Neural-network predictions (not first-principles results):

When MnVSr2O6 (space group C2/m) is calculated with ML-r2SCAN+U and HSE06, the ε(0) is 41.9. We ran ML-r2SCAN and HSE06 on Cd2PCl2 (space group P21/c) and found that its ε(0) is 12.6. When Na2CoCl2F2 (space group C2/m) is calculated with ML-r2SCAN+U+rVV10 and HSE06, the ε(0) is 6.34. When In3ScBa2Sb4O18 (space group P2_1/c) is calculated with ML-r2SCAN, the ε(0) is 12.7. We ran ML-r2SCAN on ordered Rb1.5Li0.5ThS3 (space group C2/m) and found that its ε(0) is 13.0. When InCdSrLiSe4 (space group I-4) is calculated with ML-r2SCAN and r2SCAN+rVV10, the ε(0) is 11.9. We ran ML-r2SCAN+U on MoSr3O6 (space group P2_1/c) and found that its ε(0) is 25.5. When NdHTe (space group P4/nmm) is calculated with ML-r2SCAN, the ε(0) is 16.6.